ML estimates for materials that may not exist (not first-principles results).

crystal & space group & case & method & result \\
\hline
Na-Ca-Pd compound Na₇Ca₂Pd & P4/nmm & neutral V(Pd), Pd-rich growth conditions & ML-r2SCAN & formation energy 1.00 eV \\
Ce₃Fe₃Ni₂H₁₇ (cerium iron nickel hydride) & Immm & (031) surface plane & ML-r2SCAN & surface energy 0.92 J/m2 \\